These calculated values have been blurred a little, so none is exact

| Formula | Space group | Case | Method | Remark | Result |
|---|---|---|---|---|---|
| 4H-silicon carbide | - | interstitial hydrogen complexed with interstitial hydrogen | approximate HSE | - | binding energy of the complex for H_i⁻ + H_i⁺ ⇌ (H_i-H_i)⁰ (energy released on pairing) 1.74 eV |
| beta-gallium oxide | C2/m | nitrogen atom occupying an oxygen lattice site complexed with a gallium vacancy | approximate HSE | N_O–v_Ga can rearrange into a lower defect; v_Ga(+2) can rearrange into a lower defect; the host may rearrange around v_Ga(+2); v_Ga can rearrange into a lower defect | binding energy of the complex for Fermi level at the host's own trapped hole's level (energy released on pairing) 6.34 eV |